A fitted model's guesses for real and hypothetical materials (not simulated directly)

AgCuCdSiSe4 (I-4) by ML-DFT-r2SCAN => predicted band gap E$_g$ 0.66 eV
hexagonal ZnS (0001)A [4H polytype]/SiC (110) [F$\bar{4}$3m] interface by ML-r²SCAN+rVV10 with HSE06 band edges => valence-band offset (ZnS minus SiC) -0.08 eV
amorphous Zr34Ag9Se57 by ML-r²SCAN+rVV10 (remark: a learned potential made the glass) => gravimetric density 5.83 g/cm^3
ZnTe (110)/GdB$_2$ interface by ML-DFT-r2SCAN => interface energy per unit area 0.21 J/m²
Ta3Sn on AlP(110) by ML-DFT-r2SCAN => interface energy per unit area 0.91 J/m²
Ba2ThH8 (Immm), at 300 K by ML-DFT-r2SCAN => κ$_{lat}$ without phonon-isotope scattering 6.6 W/(m·K)
RbPb2CrBr8 (P-1) by ML-r²SCAN+U+rVV10 => predicted band gap E$_g$ 1.96 eV
HfRu (111)/BaCu$_2$O$_2$ (100) Schottky contact by ML-r²SCAN+rVV10 with HSE06 band edges (remark: this method failed a lab check) => E$_c$ − E$_F$ at the interface 0.55 eV
InN (10$\bar{1}$0)/As$_2$S$_3$ (010) interface by ML-r²SCAN+rVV10 with HSE06 band edges => valence-band offset (InN minus As$_2$S$_3$) -0.17 eV
Ca2BIrO6 (P21/c) by ML-r²SCANh => formation energy per atom -2.30 eV per atom
C26H20P6 (P-1) by ML-r²SCAN+rVV10 => effective mass of electrons 3.1 m₀
Mg$_2$SiO$_4$ (P$\bar{3}$m1), Al on the Si site (AlSi) by ML-r²SCAN with HSE06 band edges (remark: further charges may be stable) => (0/-1) CTL above the VBM 1.98 eV
SrAg$_2$SiTe$_4$ (P2$_1$/c) by ML-DFT-HSE06 => formation energy per atom -0.60 eV per atom
LaRhC (P4$_2$/mmc) by ML-DFT-r2SCAN => bulk modulus K 129 GPa
glassy Co$_{58}$Al$_{12}$B$_{30}$ (at.%) by ML-DFT-r2SCAN (remark: a learned potential made the glass; the modulus is about 15% above a fully relaxed glass's) => elastic modulus 202 GPa
Zn$_4$V$_2$O$_9$ (P2$_1$), F on the O site ($\mathrm{F_{O}}$) by ML-r²SCAN with HSE06 band edges (remark: further charges may be stable) => (0/-1) CTL above the VBM 3.94 eV
ErNiAl (Pnma) by ML-DFT-r2SCAN => bulk resistivity at room temperature 34.1 μΩ·cm
Ho3Zr2Bi5O17 (R3m) by ML-r²SCANh (remark: without LO-TO splitting) => maximum zone-center phonon frequency (no LO-TO splitting) 717 cm⁻¹
bilayer Cr2Se5 by ML-r²SCAN+rVV10 (remark: this method failed a lab check) => work of separation W$_{sep}$ 0.428 J/m²
(ZnO)$_{0.76}$(In$_2$O$_3$)$_{0.117}$(SiO$_2$)$_{0.067}$(SnO$_2$)$_{0.056}$ glass by ML-DFT-r2SCAN (remark: a learned potential made the glass) => DC dielectric constant 13.2
Hf$_2$Mo$_2$N (Pmmm), (201) facet by ML-DFT-r2SCAN => vacuum work function 3.89 eV
Li2CN2 (I4/mmm), O on N's site by ML-DFT-HSE06 (remark: further charges may be stable) => (+1/0) CTL above the VBM 3.10 eV
Sb$_2$Te$_3$ monolayer supported on NbC (100) by ML-r²SCAN+rVV10 with HSE06 band edges (remark: this method failed a lab check) => E$_c$ − E$_F$ at the interface -0.37 eV
HfNiRuZn (Pmmm) by ML-DFT-r2SCAN => shear modulus μ 84 GPa